Surrogate-model predictions

Cmcm YGe3(001) on top of P63/mmc Cd(0001); estimated r²SCAN+rVV10; interface separation energy 1.17 J m-2
Fdd2 Y3Ge5(010) on top of Pnma ZrPtGe(100); estimated r²SCAN+rVV10; interface separation energy 2.57 J m-2
I-42d ZnSiAs2(100) on P63mc GaN(11-20); estimated r²SCAN+rVV10; interface separation energy 0.97 J m-2
P63/mmc Er(0001) on top of F-43m NbFeSb(110); estimated r²SCAN+rVV10 (remark: this method failed a lab check: work of separation); interface separation energy 3.08 J m-2